At the ML-HSE06 + SOC level, the Al₀.₆₂₅Ga₀.₃₇₅As₀.₁₂₅P₀.₈₇₅/Zn₀.₈₇₅Mg₀.₁₂₅S₀.₁₂₅Se₀.₈₇₅ interface on a (001) ZnSe substrate (remark: this method failed a lab check) shows a hole barrier from Al₀.₆₂₅Ga₀.₃₇₅As₀.₁₂₅P₀.₈₇₅ into Zn₀.₈₇₅Mg₀.₁₂₅S₀.₁₂₅Se₀.₈₇₅ of 0.5 eV.
At the ML-r²SCAN+rVV10 level, orthorhombic BaCl₂(100) deposited on tetragonal Ag₂BaGeS₄(110) (remark: this method failed a lab check) shows a separation work of 0.5 J m⁻².
At the ML-r²SCAN+rVV10 with HSE06 band edges level, monolayer PdS2 on As(01-12) (remark: this method failed a lab check) shows a Schottky barrier height for electrons of 0.6 eV.
At the ML-DFT-r2SCAN level, a (10-1) slab of DyNbP in C2/m shows a γ_surf of 1.5 J m⁻².
According to ML-r²SCAN+rVV10 with HSE06 band edges, rhombohedral La₂GeI₂(0001) with a cubic GaN(100) overlayer has a hole barrier from GaN into La₂GeI₂ of -1.8 eV.
According to ML-r²SCAN, quasi-harmonic to first order, Cd₃Si₂Te₃OsS₂ in P4/mmm has a mean linear thermal expansion coefficient at 300 K from r2SCAN of 8 10⁻⁶/K.
At the ML-r²SCAN+rVV10 with HSE06 band edges level, a Rh(111) contact to 1L WSSe (S side down) (remark: this method failed a lab check) shows a Schottky barrier height for electrons of 0.8 eV.
According to ML-DFT-r2SCAN, a dilute Sc solute in Co in Im-3m has a ΔH_sol (elemental solute reference) of 0.0 eV.
According to ML-DFT-r2SCAN, cubic NpP₂O₇ (remark: without LO-TO splitting) has an ω_max(Γ) of 1248 cm⁻¹.
At the ML-DFT-r2SCAN level, La₂FePd₄Ge₂ in I4/mmm shows a formation enthalpy of -0.7 eV per atom.
According to ML-DFT-r2SCAN, ScZr₄Ru in C2/m has a plasma energy of 3.2 eV.
According to ML-r²SCAN+rVV10, Si₂S₂O₈F₅ in Ima2 has a formation enthalpy of -2.2 eV per atom.